Estimated by a model fitted to DFT

At the ML-predicted r2SCAN+rVV10 level, Zr5Al3C(10-10) on Ni2Si(101) shows a work of separation of 3.79 J/m².

At the ML-predicted r2SCAN+rVV10 level, Si(111) on CuPN2(100) shows a work of separation of 2.35 J/m².